## Fe18Ni6Pb3SnTe8 [P4mm, No. 99]
ML-r2SCAN results
formation enthalpy: -0.03 eV per atom